Calculated results with some random noise added

Within approximate HSE06, a nearest-neighbor pair of Mg substituting for Si and a B atom occupying a C site in 4H-SiC (remark: B_C–Mg_Si can rearrange into a lower defect) is found to have a ε(-1/-2) referenced to the valence band edge of 1.97 eV.